Estimates, from a fitted model

compound | ML-estimated maximum zone-centre phonon frequency [cm-1]
Dy2Hf3K2O10: 770
KAg0.9C2Au0.1: 1999
CFN (Pmmn): 2416
BeGaHSi: 1333
In15K4S26Yb: 360
B0.04Ta0.96 (P63/mmc, hexagonal): 326
B8Na3O27Sc9: 1320
FeMg2O4Zn: 588
Sr0.94Mn0.81S0.01Se1.16O6: 840
Zn3Co3P5: 429
As2BLiSc: 776
Na2O8SrW2 (P-1, triclinic): 925
Cu5Ge4: 259
F6Rb2Ti: 636
CuN2Na: 1399
K3Ta5O14: 954
LiI0.2Br0.8: 197
Fe5O21Sc3Se3: 908
Ge2Ru: 311
C2O6SrZn: 1443
Cs2I6Ir: 181
Pt0.99Sn0.01: 189
GaS0.98Se0.02: 365
N2Sr3 (Ia-3, cubic): 427